| formula | symmetry | method | remark | result |
|---|---|---|---|---|
| La$_4$InMg$_3$ | Pmm2 | ML-r2SCAN | - | estimated E$_g$ 0.00 eV |
| Ga$_{0.625}$In$_{0.375}$As/AlSb heterojunction (substrate: AlAs(001)) | - | ML-HSE06 + spin-orbit coupling | this method failed a lab check | conduction band lineup (AlSb measured from In$_{0.375}$Ga$_{0.625}$As) 0.38 eV |